## ML h-BN contacted by Ti3C2Cl2
ML-r2SCAN+rVV10 with HSE06 band edges results
remark: this method failed a lab check
electron barrier: 3.57 eV

## ML BiOBr contacted by RhTe2
ML-r2SCAN+rVV10 with HSE06 band edges results
remark: this method failed a lab check
electron barrier: 0.23 eV

## ML WSSe (S side down) contacted by Cu (111)
ML-r2SCAN+rVV10 with HSE06 band edges results
remark: this method failed a lab check
electron barrier: 0.43 eV

## ML ZrS2 contacted by AuAl2 (111)
ML-r2SCAN+rVV10 with HSE06 band edges results
remark: this method failed a lab check
electron barrier: 0.36 eV

## ML WSi2N4 contacted by Pb (111)
ML-r2SCAN+rVV10 with HSE06 band edges results
remark: this method failed a lab check
electron barrier: 0.64 eV

## monolayer PdSe2 on CoSi2(111)
ML-r2SCAN+rVV10 with HSE06 band edges results
remark: this method failed a lab check
electron barrier: 1.02 eV

## ML GeS contacted by Ru (0001)
ML-r2SCAN+rVV10 with HSE06 band edges results
remark: this method failed a lab check
electron barrier: 0.87 eV

## monolayer GaS on Pd(100)
ML-r2SCAN+rVV10 with HSE06 band edges results
remark: this method failed a lab check
electron barrier: 1.15 eV

## ML WSe2 contacted by Cu (100)
ML-r2SCAN+rVV10 with HSE06 band edges results
remark: this method failed a lab check
electron barrier: 0.71 eV

## monolayer InSe on TiN(110)
ML-r2SCAN+rVV10 with HSE06 band edges results
remark: this method failed a lab check
electron barrier: 0.64 eV

## ML HfSe2 contacted by Co (0001)
ML-r2SCAN+rVV10 with HSE06 band edges results
remark: this method failed a lab check
electron barrier: 0.20 eV

## ML MoS2 contacted by Cu (111)
ML-r2SCAN+rVV10 with HSE06 band edges results
remark: this method failed a lab check
electron barrier: 0.50 eV

## monolayer BiOI on TaN(110)
ML-r2SCAN+rVV10 with HSE06 band edges results
remark: this method failed a lab check
electron barrier: -0.67 eV

## ML HfSe2 contacted by Pt (110)
ML-r2SCAN+rVV10 with HSE06 band edges results
remark: this method failed a lab check
electron barrier: 0.45 eV

## ML WSSe (Se side down) contacted by Al (111)
ML-r2SCAN+rVV10 with HSE06 band edges results
remark: this method failed a lab check
electron barrier: 0.87 eV

## ML α-In2Se3 (tetrahedral In down) contacted by HfN (100)
ML-r2SCAN+rVV10 with HSE06 band edges results
remark: this method failed a lab check
electron barrier: 0.02 eV